| formula | symmetry | theory | result |
|---|---|---|---|
| Cr$_{2}$GaCeS$_{6}$ | #11 | ML-DFT-r2SCAN | ZPE 42.5 meV atom⁻¹ |
| Zr$_{7}$Li$_{4}$S$_{16}$ | #160 | ML-DFT-r2SCAN | electron eff. mass (ab plane) 0.64 mₑ |